Values estimated by a neural network:

Crystal; Theory; Remark; Density (d) [g/cm^3]
amorphous Ca73Hf13B14; ML-r2SCAN; a learned potential made the glass; 2.4
amorphous Al37Sn31W19Zn13 oxide; ML-r2SCAN+rVV10; a learned potential made the glass; 5.5